Estimates, from a fitted model

For each compound: ML-estimated dielectric constant; ML-estimated band-gap energy [electron-volts]; ML-estimated electronic permittivity
NaGaRh4O8 = 11.1 1.9 6.4
NaB3Cl10 = 3.83 6.4 2.60
PrGdO3 = 25.7 5.2 4.42
Mg0.6Fe0.4Se = 11.9 1.7 6.2
SrMgAl4O8 = 8.8 6.7 2.67
Zn4Rh6O13 = 10.4 2.1 6.1
Mg0.96Fe0.04O = 10.5 5.0 3.01
Cr4Ni3Pb3O15 = 13.5 1.5 5.3
Rb2WO6H4 = 6.4 4.7 2.55
Cd1.45In1.04Sb0.06Sn0.45O4 = 16.2 3.0 4.18
EuZrAgO4 = 20.2 3.2 4.69
In2CoO4 = 10.4 2.3 4.09
LiNbTeO6 = 21.2 3.4 4.46
FCl = 3.65 3.7 2.95
LaHSeO5 = 10.2 5.1 3.27
Al0.89In0.11P = 10.1 2.5 7.5
NdScN2O8 = 9.5 4.4 3.24
LiPrO2 = 23.2 4.8 4.07
Nd0.06Sm0.94AlO3 = 19.4 6.3 4.02
Zn(AsS2)2 = 13.2 2.2 6.9
CuSb2F12 = 4.59 3.8 2.05
NaAs2 = 13.9 1.3 8.8
NdRbV2O7 = 11.1 3.0 3.51
AlCrO3 = 12.6 3.7 4.25
Mg0.98Co0.02O = 9.8 5.9 2.95
KSbSe6Te (#227) = 22.3 1.3 8.8
Hf0.14Ti0.86PbO3 = 119 3.7 5.8
CoIr2S4 = 14.0 0.79 13.0
TeH7C3SN2O4 = 5.4 3.2 3.27
H0.02Na0.98NO3 = 6.6 4.3 2.25
Sr5Ta3NbS15 = 36.4 1.5 8.0
KAs3O8 = 8.7 4.2 3.01